Machine-learning estimates, not calculations

1. P63/mmc V2AlC(0001) on Pmmn TaNi3(100): surrogate r²SCAN+rVV10 work of separation 5.19 J/m²
2. BaWO₄(112) [I4₁/a] deposited on SnO(001) [P4/nmm]: surrogate r²SCAN+rVV10 work of separation 0.36 J/m²
3. YSi₂(103) [I4₁/amd] deposited on TlBiS₂(101̄4) [R3̄m]: surrogate r²SCAN+rVV10 (remark: this method failed a lab check: work of separation) work of separation 0.77 J/m²
4. NbSb₂(201̄) [C2/m] deposited on Ti(0001) [P6₃/mmc]: surrogate r²SCAN+rVV10 work of separation 3.03 J/m²
5. Ba₂BiSbO₆(011̄2) [R3̄] deposited on MgSiAs₂(001) [I4̄2d]: surrogate r²SCAN+rVV10 work of separation 1.39 J/m²
6. CdZnTe₂(112) [P4̄m2] [zincblende (110)] deposited on AgGaSe₂(101) [I4̄2d]: surrogate r²SCAN+rVV10 work of separation 0.51 J/m²
7. ScF₃(100) [Pm3̄m] deposited on LaYO₃(100) [Pnma]: surrogate r²SCAN+rVV10 work of separation 1.62 J/m²
8. Ti(0001) bonded to ε-TaN-type TaN(112̄0): surrogate r²SCAN+rVV10 (remark: this method has passed no lab check, and failed one on pairs that react) work of separation 4.7 J/m²
9. Nb₂B₃(111) [Cmcm] deposited on CaTi₂O₄(001) [Cmcm]: surrogate r²SCAN+rVV10 work of separation 2.06 J/m²
10. PtSe₂(0001) [P3̄m1] deposited on Y₂SiO₅(201̄) [C2/c]: surrogate r²SCAN+rVV10 (remark: this method failed a lab check: work of separation) work of separation 0.44 J/m²
11. Im-3m Li(110) on Pm-3m MgAu(111): surrogate r²SCAN+rVV10 work of separation 2.05 J/m²
12. Pnma GdGaO3(100) on P-4m2 Si3Ge(112) [diamond structure (110)]: surrogate r²SCAN+rVV10 work of separation 2 J/m²
13. Pt₆Si₅(001) [P2₁/m] deposited on ZrRh₃(110) [Pm3̄m]: surrogate r²SCAN+rVV10 work of separation 4.63 J/m²
14. Fm-3m K2PtCl6(110) on F-43m AlAs(110): surrogate r²SCAN+rVV10 work of separation 0.51 J/m²
15. PdSi(011) [Pnma] deposited on Rh(111) [Fm3̄m]: surrogate r²SCAN+rVV10 work of separation 3.85 J/m²
16. NiAs(101̄0) [P6₃/mmc] deposited on InBi(001) [P4/nmm]: surrogate r²SCAN+rVV10 work of separation 0.75 J/m²
17. Zr₅Si₃(0001) [P6₃/mcm] deposited on Ba₂ZnN₂(101) [I4/mmm]: surrogate r²SCAN+rVV10 (remark: this method failed a lab check: work of separation) work of separation 2.17 J/m²
18. In(101) [I4/mmm] deposited on ThOS(001) [P4/nmm]: surrogate r²SCAN+rVV10 (remark: this method failed a lab check: work of separation) work of separation 0.53 J/m²
19. NiTe₂(0001) [P3̄m1] deposited on Ta₂Si(211) [I4/mcm]: surrogate r²SCAN+rVV10 work of separation 1.99 J/m²
20. Ca(001) bonded to B-terminated TiB₂(0001): surrogate r²SCAN+rVV10 (remark: this method has passed no lab check, and failed one on pairs that react) work of separation 3.4 J/m²
21. CoSi₂(110) [Fm3̄m] deposited on Nb₂B₃(010) [Cmcm]: surrogate r²SCAN+rVV10 work of separation 4.09 J/m²
22. Si₃Ge(112) [P4̄m2] [diamond structure (110)] deposited on CaZrO₃(100) [Pnma]: surrogate r²SCAN+rVV10 work of separation 1.95 J/m²
23. CoSi₂(111) [Fm3̄m] deposited on NiSi₂(110) [Fm3̄m]: surrogate r²SCAN+rVV10 work of separation 2.17 J/m²
24. PtSi(101) [Pnma] deposited on Cs₂Se₃(110) [Cmc2₁]: surrogate r²SCAN+rVV10 (remark: this method failed a lab check: work of separation) work of separation 0.92 J/m²